Formula; Space group; Theory; Remark; Result
GeTe (100) [Fm-3m] grown on Cu2O (111) [Pn-3m]; -; ML-r2SCAN+rVV10 with HSE06 band edges; -; VBO (GeTe − Cu2O) 0.9 eV
O10Pt4Sn3; I4/mmm; ML-r2SCAN meta-GGA; -; orientation-averaged linear expansion coefficient α(300 K) 5 10⁻⁶/K
F10MoRb4; Cm; ML-r2SCAN meta-GGA; without LO-TO splitting; highest Γ-point phonon frequency 637 cm^-1
Lu3O6Y; Ia-3; ML-r2SCAN meta-GGA; -; orientation-averaged linear expansion coefficient α(300 K) 6 10⁻⁶/K